formula, space group, functional, IP [eV]
Bi1 Cu1 O9 Pd2 Sb1(10-1) slab, P-1, ML-r2SCAN meta-GGA, 6.0
Ga1 In2 O12 V3(100) slab, I-4, ML-r2SCAN meta-GGA, 8.2
In1 Li1 O4 Sn1(001) slab, P4322, ML-r2SCAN+rVV10, 6.4
Ge1 O5 Sc2(11-1) slab, C2/c, ML-r2SCAN meta-GGA, 7.0